# Properties predicted by machine learning for possibly hypothetical materials (not calculations)

* tetragonal Nd2Mg4InGe3 (P-4m2, No. 115): ML-DFT (r2SCAN) worst-axis ρ0λ 93 ×10⁻¹⁶ Ω m²
* CaLaMg2Ag4 (R-3m): ML-DFT (r2SCAN) worst-axis ρ0λ 16.4 ×10⁻¹⁶ Ω m²
* YTa4Mo5 (P4/mmm): ML-DFT (r2SCAN) worst-axis ρ0λ 23.8 ×10⁻¹⁶ Ω m²
* La3Cu2S6 (I4/mmm): ML-DFT (r2SCAN) worst-axis ρ0λ 761 ×10⁻¹⁶ Ω m²